None of the values below was calculated or measured; each is a machine-learned estimate of what the named method would yield. Some random noise has been added.

In the case of the Au–As complex (Au(Ca)–As(Ca)) in cubic CaF2, the complex binding energy (positive if bound) for neutral pair from neutral constituents from ML-HSE06 is 5.9 eV.
Based on ML-r2SCAN+rVV10, the work of adhesion (energy per area to part the interface into relaxed surfaces, leaving the impurity where the energy is lower) for molybdenum(110) in contact with yttrium oxide (110) across an interface containing 13.9 phosphorus atoms per square nanometre (remark: this method failed a lab check: a work of adhesion's change between two substrates) is estimated at about 0.91 J m⁻².
Property: work of separation (relaxed, with the impurity staying on whichever surface gives the lower energy); system: an overlayer of silver(111) on Ru-terminated ruthenium monosilicide (111) with 1.7e14 atoms/cm² of carbon at the buried interface (remark: not checked against measurements); ML-r²SCAN value: about 2.1 J m⁻².
According to ML-HSE06, the binding energy (positive if they attract) (between neutral defects) for a defect pair of Bi on a lattice site and a Cr interstitial defect in diamond-cubic Ge equals 0.14 eV.
For reference, the ML-HSE06 binding energy Eb (energy released on pairing) for neutral defects for W on Si's site next to interstitial Mn in HfSiO4 (I41/amd) is 4.8 eV.
The predicted bulk-to-interface transfer energy (dopant energy at the best interface site minus that in the semiconductor) for a single tin atom replacing Si placed at the CaGe-on-SiGe(001) interface (remark: an idealized interface), using ML-r²SCAN, is -0.20 eV.
Using ML-r²SCAN, we find that the work of separation (relaxed, with the impurity staying on whichever surface gives the lower energy) for a layer of nickel monoaluminide (110) on a substrate of vanadium disilicide (11$\bar{2}$1) with an amount of boron equivalent to 0.50 ML sandwiched between them (remark: not checked against measurements) is about 2.62 J m⁻².
This section concerns P on Si's site next to interstitial Ni in diamond cubic Si (Fd-3m), whose pairing energy for neutral defects (positive means attraction) in ML-HSE06 is 0.2 eV.
For a vacancy with one Se and two Ge on neighbouring lattice sites in diamond cubic Si (Fd-3m), ML-HSE06 gives the total neutral-cluster binding energy as 3.6 eV.
ML-HSE06 pair binding energy for neutral defects (positive if bound) for the Be-Mg pair (BeSi–MgGe) in zinc-blende SiGe (F-43m, modeled as an ordered alloy): 1.4 eV.
